Ir(001) on NaF(110) (rock salt structure) by ML-r2SCAN+rVV10 with HSE06 band edges => n-type Schottky barrier 3.98 eV
In(101) deposited on Na₂O(111) (antifluorite type) by ML-r2SCAN+rVV10 with HSE06 band edges => n-type Schottky barrier 1.45 eV
Ru(0001) on ScPO4(100) (zircon structure) by ML-r2SCAN+rVV10 with HSE06 band edges => n-type Schottky barrier 2.27 eV
Y(0001) deposited on LaScO₃(010) (orthorhombic perovskite type) by ML-r2SCAN+rVV10 with HSE06 band edges => n-type Schottky barrier 1.60 eV
Al₃Sc(111) deposited on Hf-terminated SrHfO₃(101) (orthorhombic perovskite type) by ML-r2SCAN+rVV10 with HSE06 band edges => n-type Schottky barrier 2.01 eV
Mo(110) deposited on MgWO₄(010) (wolframite type) by ML-r2SCAN+rVV10 with HSE06 band edges => n-type Schottky barrier 0.50 eV
Sb(0001) deposited on AlF₃(112̄0) (rhombohedral trifluoride type) by ML-r2SCAN+rVV10 with HSE06 band edges => n-type Schottky barrier 1.61 eV
Ni(001) deposited on V₂O₅(001) (shcherbinaite type) by ML-r2SCAN+rVV10 with HSE06 band edges => n-type Schottky barrier 0.47 eV
Ga(010) on MgO(110) (rock salt structure) by ML-r2SCAN+rVV10 with HSE06 band edges => n-type Schottky barrier 2.72 eV
Ir(001) deposited on SrF₂(110) (fluorite type) by ML-r2SCAN+rVV10 with HSE06 band edges => n-type Schottky barrier 4.50 eV
Fe(110) on SrO(001) (rock salt structure) by ML-r2SCAN+rVV10 with HSE06 band edges => n-type Schottky barrier 1.78 eV
V(110) deposited on In₂O₃(011̄2) (corundum structure) by ML-r2SCAN+rVV10 with HSE06 band edges => n-type Schottky barrier -0.67 eV
Cu(111) deposited on PbF₂(110) (fluorite type) by ML-r2SCAN+rVV10 with HSE06 band edges => n-type Schottky barrier 2.46 eV
Al₃Sc(111) deposited on LaAlO₃(101̄4) (rhombohedral perovskite type) by ML-r2SCAN+rVV10 with HSE06 band edges => n-type Schottky barrier 1.11 eV
Y(0001) on NaF(110) (rock salt structure) by ML-r2SCAN+rVV10 with HSE06 band edges => n-type Schottky barrier 1.38 eV
Cu(111) on Sr-ended SrZrO3(010) (orthorhombic perovskite structure) by ML-r2SCAN+rVV10 with HSE06 band edges => n-type Schottky barrier 2.11 eV
Pd(111) deposited on ThO₂(111) (fluorite type) by ML-r2SCAN+rVV10 with HSE06 band edges => n-type Schottky barrier 3.15 eV
Rh(001) deposited on Al₂O₃(011̄2) (corundum structure) by ML-r2SCAN+rVV10 with HSE06 band edges => n-type Schottky barrier 4.49 eV
Co(0001) deposited on Ti-terminated PbTiO₃(100) (tetragonal perovskite type) by ML-r2SCAN+rVV10 with HSE06 band edges => n-type Schottky barrier 0.80 eV
Nb(110) on Y2SiO5(001) (X2 oxyorthosilicate structure) by ML-r2SCAN+rVV10 with HSE06 band edges => n-type Schottky barrier 2.40 eV
CuPd(110) deposited on C(110) (diamond structure) by ML-r2SCAN+rVV10 with HSE06 band edges => n-type Schottky barrier 4.09 eV
CuPd(110) deposited on CaTiO₃(001) (orthorhombic perovskite type) by ML-r2SCAN+rVV10 with HSE06 band edges => n-type Schottky barrier 0.56 eV
Pt₃Sn(111) deposited on CaF₂(110) (fluorite type) by ML-r2SCAN+rVV10 with HSE06 band edges => n-type Schottky barrier 4.92 eV
Rh(001) on ZrO2(101) (tetragonal zirconia structure) by ML-r2SCAN+rVV10 with HSE06 band edges => n-type Schottky barrier 2.27 eV
Pt(111) deposited on ZrO2-terminated BaZrO₃(001) (cubic perovskite type) by ML-r2SCAN+rVV10 with HSE06 band edges => n-type Schottky barrier 2.50 eV
Rh(001) deposited on MgTiO₃(101̄4) (ilmenite type) by ML-r2SCAN+rVV10 with HSE06 band edges => n-type Schottky barrier 1.55 eV
Ta(110) on WO3(001) (monoclinic tungsten trioxide structure) by ML-r2SCAN+rVV10 with HSE06 band edges => n-type Schottky barrier -0.04 eV
Ce(001) on BaO(110) (rock salt structure) by ML-r2SCAN+rVV10 with HSE06 band edges => n-type Schottky barrier -0.17 eV
Re(0001) on ZnO(11−20) (wurtzite structure) by ML-r2SCAN+rVV10 with HSE06 band edges => n-type Schottky barrier -0.01 eV
Ni(111) deposited on PbO(001) (litharge type) by ML-r2SCAN+rVV10 with HSE06 band edges => n-type Schottky barrier 0.72 eV
Bi(0001) deposited on LaGaO₃(120) (orthorhombic perovskite type) by ML-r2SCAN+rVV10 with HSE06 band edges => n-type Schottky barrier 2.37 eV
Ni(001) on Li3PO4(110) (lithiophosphate structure) by ML-r2SCAN+rVV10 with HSE06 band edges => n-type Schottky barrier 4.45 eV